At the ML-r²SCAN+rVV10 with HSE06 band edges level, F-43m ScPdSb(110) with a Pnma NiSi(001) overlayer (remark: this method failed a lab check) shows an electron barrier of 0.43 eV. At the ML-r²SCAN level, Cu2MgSiSe2S2 (Pmn21) (temperature: 300) shows a mean lattice thermal conductivity with one isotope of each element at 300 K by the Boltzmann equation in r2SCAN of 4.0 W/(m K). At the ML-HSE level, Ba6PN2F3 (C2/m) shows a predicted band gap of 1.69 eV. At the ML-r²SCAN+rVV10 with HSE06 band edges level, P-62m CaAgAs(10-10) covered by Fd-3m Si(111) shows a valence offset (film less substrate) of -0.62 eV. At the ML-r²SCAN level, the (10-10) surface plane of Bi2Pt3Ge (P-62m) shows a work function of 4.29 eV. According to ML-GGA-PBEsol, Zn8Al3Zr2Ba3Ge5 (I4mm) has a phonon-limited resistivity at 300 K of 38.1 μΩ cm. According to ML-r²SCAN+rVV10 with HSE06 band edges, monolayer ZrS2 contacted by Cd(10-10) (remark: this method failed a lab check) has an electron barrier of 0.29 eV. According to ML-HSE06 on a learned potential's paths, Mg migration by the interstitial mechanism in Mg3Ta2O8 (C2/c) (charge: 2, path: the easiest) has a migration barrier of 1.04 eV. At the ML-r²SCAN level, Mg2CuO2F2 (I-42m) shows a mean electron effective mass of 2.68 m_e. According to ML-r²SCAN, Lu2Te3O9 (P6_3/m) (remark: without LO-TO splitting) has a highest zone-center phonon frequency of 858 cm-1. According to ML-HSE, WBi6SeS10 (Pnnm) has a predicted band gap of 0.73 eV. At the ML-r²SCAN+U level, a neutral v_O center in VAgO3 (P2_1/c) (O-rich) shows a formation energy of 3.12 eV.